Estimates, from a fitted model

# ML-estimated ΔH_f [eV/atom]
Cs2ReBr6 = -1.27
cesium praseodymium chloride Cs₂PrCl₅ = -2.56
EuLi$_2$ = -0.03
TmHf$_4$Ga$_6$Pt$_5$ = -0.95
Zr0.86Y0.14O1.926 = -3.78
Tl(CuYb)$_2$ = -0.33
Rb$_3$CoF$_6$ = -2.73
MoSi = -0.42
TaI$_4$F = -1.00
GeS$_3$ = -0.35
Fe2.682N0.298O4 = -1.60
Si0.99Sb0.01 = -0.04
MoAl$_{0.08}$B$_{3.92}$ = -0.29
Rh$_2$Se$_3$ (Pbcn, orthorhombic) = -0.46
TaSe0.67S1.33 = -1.11
LaCu3P7 = -0.50